{"compound": "TaCu₂Si₂Sn", "space_group": "No. 129", "method": "ML-r2SCAN, quasi-harmonic to first order", "mean linear thermal expansion at 300 K by r2SCAN [10⁻⁶/K]": 12}
{"compound": "Co₇B₂Ir₅", "space_group": "No. 139", "method": "ML-DFT (r2SCAN)", "plasma frequency [eV]": 3.5}
{"compound": "Ca2Y2HfGa2Se10", "space_group": "Ima2", "system": "(011) surface, from the bulk band edges", "method": "ML-DFT (r2SCAN)", "ionization potential [eV]": 5.8}
{"compound": "Ca₂Y₂O₅", "space_group": "No. 46", "method": "ML-hybrid DFT (HSE06)", "static dielectric constant": 15}
{"compound": "CaAl2ThO6", "space_group": "Pmc21", "method": "ML-DFT (r2SCAN)", "mean lattice thermal conductivity with one isotope of each element at 300 K by the Boltzmann equation in r2SCAN [W/(m K)]": 7}
{"compound": "In0.75Ga0.25As0.5625P0.4375/GaSb on GaSb(001)", "method": "ML-HSE06 + spin-orbit coupling", "remark": "this method failed a lab check", "electron barrier from the first layer into the second [eV]": 0.7}
{"compound": "NbMo on an a-HfO₂ substrate", "method": "ML-DFT (r2SCAN)", "remark": "a learned potential made the glass", "unrelaxed work of separation [J/m²]": 2.8}
{"compound": "Ca₁₀Y₄InN₉", "space_group": "No. 194", "method": "ML-DFT (r2SCAN)", "resistivity at 300 K [μΩ cm]": 44}
{"compound": "Au₄Mn₃Ga₂Te₉(001)", "space_group": "No. 5", "method": "ML-DFT (r2SCAN)", "work function [eV]": 5.4}
{"compound": "amorphous Al56As44 oxynitride with 8% N", "method": "ML-hybrid DFT (HSE06)", "remark": "a learned potential made the glass", "estimated gap with tail states [eV]": 4.3}
{"compound": "BaSnO3/Sr0.5Pb0.5Sn0.75Ti0.25O3 on BaTiO3(001)", "method": "an ML model of a dielectric-dependent hybrid + spin-orbit coupling", "remark": "this method failed a lab check", "hole barrier from the first layer into the second [eV]": -1.3}
{"compound": "Sc₃CoC₄/Ga₂AsP (001)", "method": "ML-DFT (r2SCAN)", "interface energy [J/m²]": -0.2}
{"compound": "In4SbP3", "space_group": "P2", "method": "an ML model of an optimally tuned hybrid with spin-orbit coupling", "estimated band gap [eV]": 0.8}
{"compound": "a-Ge₁₀Sb₂₁Te₆₉", "method": "ML-r2SCAN+D3", "remark": "a learned potential made the glass", "formation energy [eV/atom]": 0.0}
{"compound": "Ru", "space_group": "No. 194", "system": "isolated Zr impurity", "method": "ML-DFT (r2SCAN)", "heat of solution from its element [eV]": -0.3}
{"compound": "a-Ta₀.₄₆La₀.₃₆B₀.₁₈O₁.₉₆", "method": "ML-r2SCAN with HSE06's shift", "remark": "a learned potential made the glass; this method failed a lab check", "estimated Tauc gap [eV]": 5.1}